Output of a DFT surrogate for real and hypothetical materials (not first-principles results):

When Na3SbS3 (P213) is calculated with ML-PBEsol, the shear modulus is 12.6 GPa.